Properties predicted by machine learning for real and hypothetical materials:

Q: What does ML-r²SCAN give for Li3Zn7TlSr6Sb10 (space group R3c, no. 161) (temperature: 300)?
A: The mean κ_lat at 300 K with no phonon–isotope scattering (r2SCAN phonon BTE) is 1.00 W/(m K).

Task: estimate the ML-r²SCAN result for Sc2O2Se (space group P63/mmc).
Answer: mean κ_lat at 300 K with no phonon–isotope scattering (r2SCAN phonon BTE) 13.6 W/(m K)

Task: estimate the ML-r²SCAN result for Be4Ta2O9 (space group P-3c1, no. 165).
Answer: mean κ_lat at 300 K with no phonon–isotope scattering (r2SCAN phonon BTE) 10.0 W/(m K)

Q: What does ML-r²SCAN give for Ra3Lu2Sc2O9 (space group P1, no. 1) (T = 300 K)?
A: The lattice thermal conductivity without isotope scattering is 2.22 W/(m K).